Machine-learning estimates (not calculations):

With ML-r2SCAN+rVV10, we obtain for Dy(0001) grown on YPt3(110) (remark: this method failed a lab check) a W_sep of 4.9 J m⁻².

Calculations on NiSb(10-11) grown on NaTlO2(10-14) with ML-r2SCAN+rVV10 (remark: this method failed a lab check) yield a W_sep of 1.5 J m⁻².

With ML-r2SCAN+rVV10, we obtain for monoclinic BiVO4(010) grown on CaMg2As2(10-11) (remark: this method failed a lab check) a W_sep of 0.9 J m⁻².

Calculations on TiSi2(010) [Fddd] grown on ScPt3(111) with ML-r2SCAN+rVV10 (remark: this method failed a lab check) yield a W_sep of 4.0 J m⁻².

Calculations on Ir(110) grown on CaS(100) with ML-r2SCAN+rVV10 (remark: this method failed a lab check) yield a W_sep of 1.8 J m⁻².

Calculations on HoRh(110) grown on SrS(100) with ML-r2SCAN+rVV10 (remark: this method failed a lab check) yield a W_sep of 0.9 J m⁻².

Calculations on Ni2In3(01-11) grown on Th3N4(0001) with ML-r2SCAN+rVV10 (remark: this method failed a lab check) yield a W_sep of 1.2 J m⁻².

Calculations on MgO(100) grown on Bi2TeO6(010) with ML-r2SCAN+rVV10 (remark: this method failed a lab check) yield a W_sep of 1.1 J m⁻².

Calculations on HfS2(0001) grown on RbTmS2(10-14) with ML-r2SCAN+rVV10 (remark: this method failed a lab check) yield a W_sep of 0.3 J m⁻².

With ML-r2SCAN+rVV10, we obtain for Mg(10-10) grown on TaB2(0001), lattice match 4 (remark: this method failed a lab check) a W_sep of 3.2 J m⁻².

Calculations on orthorhombic BaTiO3(100) grown on ScAlO3(100) with ML-r2SCAN+rVV10 (remark: this method failed a lab check) yield a W_sep of 2.0 J m⁻².

Calculations on SrN6(113) grown on ZrRu(100), lattice match 2 with ML-r2SCAN+rVV10 (remark: this method failed a lab check) yield a W_sep of 2.4 J m⁻².

With ML-r2SCAN+rVV10, we obtain for MgF2(100) grown on Co2FeAl(100) (remark: this method failed a lab check) a W_sep of 0.8 J m⁻².

With ML-r2SCAN+rVV10, we obtain for Ge4As2Te7(0001) grown on Pb3O4(100) (remark: this method failed a lab check) a W_sep of 0.3 J m⁻².

Calculations on W5Si3(101) grown on ThP(100) with ML-r2SCAN+rVV10 (remark: this method failed a lab check) yield a W_sep of 2.6 J m⁻².

With ML-r2SCAN+rVV10, we obtain for Co2Si(001) grown on GeS(001) (remark: this method failed a lab check) a W_sep of 1.8 J m⁻².